Estimated by a model fitted to DFT

[estimated HSE06] HfZrO4 [Pc], Zn on Hf's site next to interstitial Mn, an ordered alloy (remark: shallow levels aren't counted): transition level above valence band (+3/+2) = 1.14 eV